{"formula": "Nb2AlC in contact with AlGaN2(0001)", "xc": "ML-r²SCAN with HSE06 band edges", "remark": "this method failed a lab check", "ΦBn [eV]": 1.63}
{"formula": "VNi3 on c-BN(110)", "xc": "ML-r²SCAN with HSE06 band edges", "remark": "this method failed a lab check", "ΦBn [eV]": 3.06}
{"formula": "ScAu in contact with AlGaN2(0001)", "xc": "ML-r²SCAN with HSE06 band edges", "remark": "this method failed a lab check", "ΦBn [eV]": 1.63}
{"formula": "Gd5Si3 in contact with AlN(000-1)", "xc": "ML-r²SCAN with HSE06 band edges", "remark": "this method failed a lab check; 4f levels left out", "ΦBn [eV]": 2.66}
{"formula": "Sr5Ge3 in contact with InAlAs2(001)", "xc": "ML-r²SCAN with HSE06 band edges", "remark": "this method failed a lab check", "ΦBn [eV]": 0.40}
{"formula": "HfC in contact with 3C-SiC(110)", "xc": "ML-r²SCAN with HSE06 band edges", "remark": "this method failed a lab check", "ΦBn [eV]": 0.37}
{"formula": "YPb2 in contact with GaP(110)", "xc": "ML-r²SCAN with HSE06 band edges", "remark": "this method failed a lab check", "ΦBn [eV]": 1.15}
{"formula": "NbIr3 on BeTe(110)", "xc": "ML-r²SCAN with HSE06 band edges", "remark": "this method failed a lab check", "ΦBn [eV]": 1.77}
{"formula": "Er5Ga3 in contact with β-Ga2O3(-201)", "xc": "ML-r²SCAN with HSE06 band edges", "remark": "this method failed a lab check; 4f levels left out", "ΦBn [eV]": -0.34}
{"formula": "CuGa2 in contact with N-terminated diamond(001)", "xc": "ML-r²SCAN with HSE06 band edges", "remark": "this method failed a lab check", "ΦBn [eV]": 3.33}
{"formula": "Sc2Pt in contact with AlGaN2(000-1)", "xc": "ML-r²SCAN with HSE06 band edges", "remark": "this method failed a lab check", "ΦBn [eV]": 1.59}
{"formula": "Y3Si5 in contact with AlN(10-10)", "xc": "ML-r²SCAN with HSE06 band edges", "remark": "this method failed a lab check", "ΦBn [eV]": 2.32}
{"formula": "WN on InP(110)", "xc": "ML-r²SCAN with HSE06 band edges", "remark": "this method failed a lab check", "ΦBn [eV]": 0.15}
{"formula": "Os in contact with 3C-SiC(110)", "xc": "ML-r²SCAN with HSE06 band edges", "remark": "this method failed a lab check", "ΦBn [eV]": 0.68}
{"formula": "Ta2B in contact with GaAs(001)", "xc": "ML-r²SCAN with HSE06 band edges", "remark": "this method failed a lab check", "ΦBn [eV]": 0.57}
{"formula": "AgZn in contact with 6H-SiC(0001)", "xc": "ML-r²SCAN with HSE06 band edges", "remark": "this method failed a lab check", "ΦBn [eV]": 1.25}
{"formula": "TiS in contact with c-BN(110)", "xc": "ML-r²SCAN with HSE06 band edges", "remark": "this method failed a lab check", "ΦBn [eV]": 3.04}
{"formula": "Ti3Ga in contact with CdSe(10-10)", "xc": "ML-r²SCAN with HSE06 band edges", "remark": "this method failed a lab check", "ΦBn [eV]": -0.24}
{"formula": "RhGe on 6H-SiC(0001)", "xc": "ML-r²SCAN with HSE06 band edges", "remark": "this method failed a lab check", "ΦBn [eV]": 1.31}
{"formula": "ScIr on InGaAs2(110)", "xc": "ML-r²SCAN with HSE06 band edges", "remark": "this method failed a lab check", "ΦBn [eV]": -0.25}
{"formula": "NbIr in contact with CdS(0001)", "xc": "ML-r²SCAN with HSE06 band edges", "remark": "this method failed a lab check", "ΦBn [eV]": -0.14}
{"formula": "Ti3Au in contact with Si(111), with segregated La", "xc": "ML-r²SCAN with HSE06 band edges", "remark": "this method failed a lab check", "ΦBn [eV]": 0.27}
{"formula": "VIr in contact with ZnO(10-10)", "xc": "ML-r²SCAN with HSE06 band edges", "remark": "this method failed a lab check", "ΦBn [eV]": -0.11}
{"formula": "ZrIr2 in contact with BeTe(001)", "xc": "ML-r²SCAN with HSE06 band edges", "remark": "this method failed a lab check", "ΦBn [eV]": 1.84}